Machine-learning estimates, not calculations

Crystal & Theory & Remark & Work of separation (WoS) [J m⁻²] \\
\hline
Ni3B(010) on top of CuInS2(101) & ML-predicted r²SCAN+rVV10 & this method failed a lab check: work of separation & 2.73 \\
IrSi(010) on top of AuZn(110) & ML-predicted r²SCAN+rVV10 & - & 2.73 \\
K2PtS2(011) on top of CuInSe2(110) & ML-predicted r²SCAN+rVV10 & - & 0.49 \\
Co2MnAl(110) on top of Bi2Al4O9(010) & ML-predicted r²SCAN+rVV10 & this method failed a lab check: work of separation & 1.18 \\
cubic C(111) on top of hexagonal MoTe2(0001) & ML-predicted r²SCAN+rVV10 & - & 1.03 \\
Fm-3m ScSb(100) on Cmcm YGe3(001) & ML-predicted r²SCAN+rVV10 & - & 1.08 \\
β-W(100) on top of YH2(110) & ML-predicted r²SCAN+rVV10 & - & 2.89 \\
AlF3(10-14) on top of tetragonal BaTiO3(110) & ML-predicted r²SCAN+rVV10 & - & 1.67 \\